Estimated by a model fitted to DFT

P-3m1 PtSe2(0001) on Fm-3m K2PtCl6(110); ML-r2SCAN+rVV10 (remark: this method failed a lab check: work of separation); ideal work of separation (W_sep): 0.17 J/m²
Im-3m Cs(110) on Pnma SrIn2O4(001); ML-r2SCAN+rVV10 (remark: this method failed a lab check: work of separation); ideal work of separation (W_sep): 0.68 J/m²
hexagonal LaCu2(0001) on tetragonal TlInTe2(100); ML-r2SCAN+rVV10 (remark: this method failed a lab check: work of separation); ideal work of separation (W_sep): 1.54 J/m²
SiO2(100) (rutile type) covered by NiAl(110); ML-r2SCAN+rVV10 (remark: this method failed a lab check: a work of adhesion's change between two substrates); separation work: 0.28 J/m²
P6/mmm YB2(10-11) on P63/mmc V2GaC(0001); ML-r2SCAN+rVV10; ideal work of separation (W_sep): 3.73 J/m²
cubic LaZn(111) on tetragonal FePt(001); ML-r2SCAN+rVV10; ideal work of separation (W_sep): 3.34 J/m²
hexagonal NiAs(10-10) on hexagonal Cd(0001); ML-r2SCAN+rVV10; ideal work of separation (W_sep): 1.16 J/m²
TiN(001) on ZrSiO4(101) (zircon structure); ML-r2SCAN+rVV10 (remark: this method failed a lab check: a work of adhesion's change between two substrates); separation work: 1.26 J/m²
FeB-type ZrGe(001) on WC-type ZrTe(10-11); ML-r2SCAN+rVV10; ideal work of separation (W_sep): 2.24 J/m²
rhombohedral Al2O3(0001) on tetragonal LaOF(100); ML-r2SCAN+rVV10; ideal work of separation (W_sep): 2.23 J/m²
tetragonal TiAl(101) on α-SeO2(100); ML-r2SCAN+rVV10 (remark: this method failed a lab check: work of separation); ideal work of separation (W_sep): 2.9 J/m²
cubic Sc3InN(110) on CsCl-type NdCd(110); ML-r2SCAN+rVV10; ideal work of separation (W_sep): 1.84 J/m²